Estimated by a model fitted to DFT

ML-predicted HSE06 predicts that the silicon-tungsten pair (Si_Hf–W_Hf) in ferroelectric orthorhombic HfO2 has a pair binding energy (positive = bound) for Si_Hf× + W_Hf•• → (Si_Hf–W_Hf)•• of 0.74 eV.
ML-predicted HSE06 gives Mg on C's site next to Si on C's site in 4H-SiC (P63mc) a pair binding energy (positive = bound) for Mg_C•• + Si_C× → (Mg_C–Si_C)•• of 1.09 eV.